compound & method & remark & W$_{sep}$ [J m⁻²] \\
\hline
hexagonal MoC(10$\bar{1}$0) grown on trigonal CdAs$_2$O$_6$(10$\bar{1}$2) & ML-r²SCAN+rVV10 & this method failed a lab check & 1.42 \\
fcc Rh(110) grown on hexagonal ScAl$_3$C$_3$(0001) & ML-r²SCAN+rVV10 & this method failed a lab check & 3.63 \\
monoclinic InTaO$_4$(110) grown on tetragonal Sn(110) & ML-r²SCAN+rVV10 & this method failed a lab check & 0.95 \\
Pm-3m NdZn(111) on R3m InSe(0001) & ML-r²SCAN+rVV10 & this method failed a lab check & 1.90 \\
tetragonal Sr$_2$Nb$_5$O$_9$(001) grown on bcc Cr(111) & ML-r²SCAN+rVV10 & this method failed a lab check & 2.53 \\
orthorhombic Ag$_2$SO$_4$(001) grown on InSe(0001) (P$\bar{6}$m2) & ML-r²SCAN+rVV10 & this method failed a lab check & 0.40 \\
Pnma Ca3SiO(110) on Fm-3m Mg2Sn(111) & ML-r²SCAN+rVV10 & this method failed a lab check & 1.11 \\
cubic PbSe(110) grown on cubic InP(100) & ML-r²SCAN+rVV10 & this method failed a lab check & 0.87 \\
tetragonal Hf$_3$Ge$_2$(100) grown on cubic Ba$_3$SnO(110) & ML-r²SCAN+rVV10 & this method failed a lab check & 1.39 \\
orthorhombic LaScO$_3$(100) grown on orthorhombic BaMgF$_4$(010) & ML-r²SCAN+rVV10 & this method failed a lab check & 0.95 \\
P-6c2 BaTiSi3O9(0001) on Fm-3m ZrC(100) & ML-r²SCAN+rVV10 & this method failed a lab check & 1.75 \\
tetragonal Nb$_5$Si$_3$(100) grown on orthorhombic Ca$_2$Ge(100) & ML-r²SCAN+rVV10 & this method failed a lab check & 2.17 \\
Pm-3m TiTc(100) on Fm-3m Ir(100) & ML-r²SCAN+rVV10 & this method failed a lab check & 6.22 \\
P63/mmc InGaO3(10-12) on P42/mnm SnO2(110) & ML-r²SCAN+rVV10 & this method failed a lab check & 2.03 \\
hexagonal Nb$_2$AlC(0001) grown on cubic KCl(100) & ML-r²SCAN+rVV10 & this method failed a lab check & 0.48 \\
orthorhombic La$_2$TiO$_5$(001) grown on monoclinic Bi$_2$Se$_3$O$_{10}$(100) & ML-r²SCAN+rVV10 & this method failed a lab check & 0.97 \\
cubic PbSe(110) grown on cubic TiN(100) & ML-r²SCAN+rVV10 & this method failed a lab check & 0.76 \\
WC-type MoP(10$\bar{1}$0) grown on monoclinic TaON(11$\bar{1}$) & ML-r²SCAN+rVV10 & this method failed a lab check & 1.24 \\
orthorhombic Hf$_3$AlN(001) grown on chalcopyrite CuInTe$_2$(001), lattice match 3 & ML-r²SCAN+rVV10 & this method failed a lab check & 2.19 \\
Pnma CaZrO3(100) on P3121 BaZnO2(01-12) & ML-r²SCAN+rVV10 & this method failed a lab check & 1.95 \\
bcc Ta(111) grown on hexagonal ScAl$_3$C$_3$(10$\bar{1}$0) & ML-r²SCAN+rVV10 & this method failed a lab check & 2.96 \\
delafossite CuCrO$_2$(1$\bar{1}$02) grown on TiO$_2$(110) (P4$_2$/mnm) & ML-r²SCAN+rVV10 & this method failed a lab check & 1.03 \\
P-421m BaTe3(101) on Fm-3m MgO(100) & ML-r²SCAN+rVV10 & this method failed a lab check & 0.35 \\
Fm-3m SrF2(111) on Pnma Sr2Si(100) & ML-r²SCAN+rVV10 & this method failed a lab check & 0.45 \\
F-43m GaP(110) on Fd-3m ZnAl2S4(110) & ML-r²SCAN+rVV10 & this method failed a lab check & 0.65 \\
Imma MgB7(011) on F-43m HoNiSb(110) & ML-r²SCAN+rVV10 & this method failed a lab check & 2.52 \\
tetragonal RbAgO(100) grown on orthorhombic YCuS$_2$(001), lattice match 2 & ML-r²SCAN+rVV10 & this method failed a lab check & 0.71 \\
cubic CoSi$_2$(111) grown on cubic ScPt(110) & ML-r²SCAN+rVV10 & this method failed a lab check & 2.93 \\
hexagonal Ru(10$\bar{1}$1) grown on orthorhombic YSi(001) & ML-r²SCAN+rVV10 & this method failed a lab check & 3.84 \\
orthorhombic Y$_3$TaO$_7$(110) grown on Ruddlesden-Popper Ba$_2$ZrS$_4$(001) & ML-r²SCAN+rVV10 & this method failed a lab check & 0.99 \\
cubic MgAg(100) grown on TaSb(100) (Fm$\bar{3}$m) & ML-r²SCAN+rVV10 & this method failed a lab check & 1.46 \\
P21/m PbTi3O7(101) on P-3m1 CaMg2As2(10-11) & ML-r²SCAN+rVV10 & this method failed a lab check & 0.93 \\